amorphous As19W49Te25In7 by ML-r2SCAN with HSE06's shift (remark: a learned potential made the glass; this method failed a lab check) -> predicted Tauc bandgap E_g 1.75 eV
ZrMo6O20 (space group C2), interstitial O by ML-HSE (remark: further charges may be stable) -> transition level ε(-1/0) measured from the VBM 2.45 eV
monoclinic Au3Pd2 (space group C2/m) by ML-r²SCAN (remark: without LO-TO splitting) -> ω_max(Γ) 187 cm-1
Mg7Tl4ZnAg4Te16 (space group P3m1), Ga on Mg's site, in the growth that favours it most by ML-r2SCAN with HSE06 band edges (remark: further charges may be stable) -> formation energy for E_F in the middle of the band gap 0.20 eV
monoclinic ScSr2F7 (space group P21/c) by ML-HSE -> high-frequency dielectric constant ε_∞ 2.27
Au(100)/WSi2N4 monolayer contact by ML-r2SCAN+rVV10 with HSE06 band edges (remark: this method failed a lab check) -> electron Schottky barrier 1.48 eV
orthorhombic AgIr2Ti (space group Pmmn) by ML-r²SCAN -> G-modulus 85 GPa
ErMnRu2B4 (space group Fmmm) by ML-r²SCAN -> plasma frequency ω_p 2.26 eV
AlSb/InxAl1−xAs (x = 0.625) heterojunction, pseudomorphic on AlSb(110) by ML-HSE06 + SOC (remark: this method failed a lab check) -> valence-band offset (AlSb minus In0.625Al0.375As) 0.21 eV
NaCa2TcH6 (space group Fm-3m) by ML-r²SCAN -> electron band mass 1.05 m_e
orthorhombic Ag2Pd2Hf (space group Cmmm) by ML-r²SCAN -> bulk modulus B_0 141 GPa
trigonal SrAs2O6(10-10) (space group P-31m), from the bulk band edges by ML-r²SCAN -> VBM depth below vacuum 8.25 eV
Cu, dilute solid solution of gold by ML-r²SCAN -> dissolution energy from the elemental solute 0.11 eV
SrCa4Ni2Sn8Ir4 (space group P-6m2) by ML-r²SCAN -> predicted band gap 0.00 eV
amorphous SnHfO4/WS2 monolayer insulator-semiconductor interface by ML-r2SCAN with hybrid band edges (remark: a learned potential made the glass; this method failed a lab check) -> CBO (SnHfO4 relative to WS2) -0.26 eV
GaSb3O6 (space group P21/c) by ML-HSE -> high-frequency dielectric constant ε_∞ 4.76
amorphous SiO2/HfO2 with an oxide layer of 75% Ac and 25% Nb by ML-r²SCAN (remark: a learned potential made the glass; this method failed a lab check; the HfO2 is largely crystalline) -> threshold-voltage change (ΔV_TH) -0.502 V
Ga5SrIn6 (space group P-3m1), (0001) surface by ML-r2SCAN+rVV10 -> surface energy γ 0.53 J m-2
pyrochlore Sn2Lu2O7, Zr substituting for Lu (Zr_Lu) by ML-r2SCAN with HSE06 band edges (remark: further charges may be stable) -> transition level ε(0/+1) measured from the VBM 4.07 eV
tetragonal ReZr8Hf7O32 (space group I-42m) by ML-HSE -> predicted band gap 3.08 eV
CaAg2GeS4 (space group I-42m), at 300 K by ML-r2SCAN+rVV10 -> phonon thermal conductivity of the isotopically pure crystal 0.58 W m-1 K-1
tetragonal TaPtMnO6 (space group P42nm) by ML-r2SCAN+U -> E_form -2.01 eV atom⁻¹
amorphous Ni87Au8P5 by ML-r²SCAN (remark: a learned potential made the glass; the modulus is about 15% above a fully relaxed glass's) -> tensile modulus 115 GPa
MgSc/amorphous SiO2 interface by ML-r²SCAN (remark: a learned potential made the glass; this method failed a lab check) -> EWF 3.34 eV
orthorhombic Th2NaS3 (space group Imma) by ML-r²SCAN -> plasma frequency ω_p 3.66 eV
hexagonal BiZnRb (space group P63/mmc) by ML-r²SCAN -> G-modulus 16.5 GPa
orthorhombic AlRhLa (space group Pnma) by ML-r²SCAN -> predicted band gap 0.00 eV
Pd3CuSb (space group P21/m) by ML-r²SCAN -> predicted band gap 0.00 eV
amorphous 55Al2O3-23.3HfO2-21.7SrO (mol%) by ML-r2SCAN with HSE06's shift (remark: a learned potential made the glass; this method failed a lab check) -> predicted Tauc bandgap E_g 5.80 eV
BiTa3O9 (space group P21/c) by ML-r²SCAN -> hole mass 2.56 m_e
LiAl7O2N6 (space group P-3m1) by ML-HSE -> predicted band gap 4.92 eV
hexagonal Zr (space group P6/mmm), dilute solid solution of phosphorus by ML-r²SCAN -> dissolution energy from the elemental solute -1.58 eV